Estimated by a model fitted to DFT

monoclinic ordered Hf0.5Zr0.5O2 [Pc], complex of a boron dopant on a zirconium site and a silicon dopant on a hafnium site, an ordered alloy by ML-predicted HSE (remark: shallow levels aren't counted) → transition level above valence band (+2/+1) 0.77 eV
low quartz (silicon dioxide), complex of a niobium dopant on a silicon site and a silicon vacancy defect by surrogate HSE (remark: shallow levels aren't counted) → transition level above valence band (+1/0) 1.94 eV